Surrogate-model predictions

Task: estimate the ML-r²SCAN+rVV10 result for Hf(0001) on top of InTaO₄(010) (remark: this method failed a lab check: a work of adhesion's change between two substrates).
Answer: interfacial cleavage energy 3.3 J/m^2

Q: What does ML-r²SCAN+rVV10 give for trigonal TiTe₂(0001) with a cubic Ni(111) overlayer?
A: The work of separation (WoS) is 1.6 J/m^2.

Q: What does ML-r²SCAN+rVV10 give for trigonal BeF₂(101̄0) with a cubic HfMo₂(111) overlayer (remark: this method failed a lab check: work of separation)?
A: The work of separation (WoS) is 1.4 J/m^2.

Q: What does ML-r²SCAN+rVV10 give for Fm-3m Co(110) on R-3m Sr2NI(0001) (remark: this method failed a lab check: work of separation)?
A: The work of separation (WoS) is 0.5 J/m^2.